formula & space group & system & theory & remark & transition level ε(+1/0) measured from the VBM [eV] \\
\hline
rhombohedral LiTaO$_3$ & R3c & missing oxygen atom & ML-DD-RSH-CAM & further charges may be stable & 5.50 \\
tetragonal ordered Cd$_{0.5}$Zn$_{0.5}$Te & I$\bar{4}$2d & substitutional samarium on the cadmium site & ML-HSE06 & further charges may be stable; 4f levels left out & 1.87 \\
monoclinic Sr$_4$AlNbO$_8$ & P2$_1$/c & substitutional titanium on the niobium site & ML-HSE06 & further charges may be stable & 0.84 \\
Ag7PS6 & P213 & interstitial Cu & ML-HSE06 & further charges may be stable & 1.97 \\